Surrogate-model predictions

Ir (111)/Si-terminated Mo3Si (110) (A15 structure) interface; ML-estimated r2SCAN+rVV10 (remark: this method has passed no lab check, and failed one on pairs that react); work of separation 4.87 J/m²
tetragonal Ta2B (001) on top of cubic Pt (100); ML-estimated r2SCAN+rVV10; work of separation 6.66 J/m²
cubic ThN (100) on top of tetragonal Gd2BiO2 (001); ML-estimated r2SCAN+rVV10; work of separation 1.97 J/m²
Pb (111)/MgWO4 (−111) (wolframite structure) interface; ML-estimated r2SCAN+rVV10 (remark: this method failed a lab check: a work of adhesion's change between two substrates); work of separation 0.35 J/m²
P63/mmc CaIn2P2(10-10) on R-3m TlBiS2(10-14); ML-estimated r2SCAN+rVV10; work of separation 0.7 J/m²
cubic Na (100) on top of orthorhombic NiSb2 (101); ML-estimated r2SCAN+rVV10; work of separation 1.19 J/m²
tetragonal V8N (100) on top of rhombohedral Bi2Te3 (0001); ML-estimated r2SCAN+rVV10 (remark: this method failed a lab check: work of separation); work of separation 2.32 J/m²
tetragonal Cu2ZnSiTe4 (110) on top of cubic BaSnO3 (100); ML-estimated r2SCAN+rVV10; work of separation 0.77 J/m²
Ce (111)/HfO2 (111) (baddeleyite structure) interface; ML-estimated r2SCAN+rVV10 (remark: this method failed a lab check: a work of adhesion's change between two substrates); work of separation 1.85 J/m²
W (111) [Im-3m] on top of cubic BeTe (100); ML-estimated r2SCAN+rVV10 (remark: this method failed a lab check: work of separation); work of separation 2.77 J/m²
P4/mmm MnAl(001) on Cmcm ScGe(001); ML-estimated r2SCAN+rVV10; work of separation 2.64 J/m²
orthorhombic Ca3AsN (110) on top of cubic Rb2PtCl6 (111); ML-estimated r2SCAN+rVV10; work of separation 1.21 J/m²
orthorhombic TiB (001) on top of monoclinic HfSe3 (10-1); ML-estimated r2SCAN+rVV10 (remark: this method failed a lab check: work of separation); work of separation 2.8 J/m²
tetragonal ZrO2 (100) on top of orthorhombic Rh2O3 (001); ML-estimated r2SCAN+rVV10; work of separation 2.12 J/m²
cubic Si (100) on top of cubic PbTe (110); ML-estimated r2SCAN+rVV10; work of separation 1.1 J/m²
Fm-3m ThN(100) on Fd-3m NdMg2(110); ML-estimated r2SCAN+rVV10; work of separation 1.67 J/m²
V (110)/WSi-terminated W5Si3 (110) (W5Si3 structure) interface; ML-estimated r2SCAN+rVV10 (remark: this method has passed no lab check, and failed one on pairs that react); work of separation 5.37 J/m²
monoclinic Co2Al9 (001) on top of cubic Pt (100); ML-estimated r2SCAN+rVV10; work of separation 6.47 J/m²
P6/mmm YSi2(10-11) on P21/m Ir4Si5(001); ML-estimated r2SCAN+rVV10; work of separation 2.44 J/m²
cubic Ta (110) on top of orthorhombic RbO (001); ML-estimated r2SCAN+rVV10 (remark: this method failed a lab check: work of separation); work of separation 0.38 J/m²
trigonal MgBe2N2 (10-11) on top of cubic NaBr (100); ML-estimated r2SCAN+rVV10; work of separation 0.3 J/m²
RuAl(110) on MoSi-ended Mo3Si(001) (A15 structure); ML-estimated r2SCAN+rVV10 (remark: this method has passed no lab check, and failed one on pairs that react); work of separation 4.37 J/m²
tetragonal ThOTe (001) on top of orthorhombic PdP2O6 (010); ML-estimated r2SCAN+rVV10; work of separation 0.36 J/m²
cubic CoAl (110) on top of orthorhombic BaTiO3 (100); ML-estimated r2SCAN+rVV10 (remark: this method failed a lab check: work of separation); work of separation 1.96 J/m²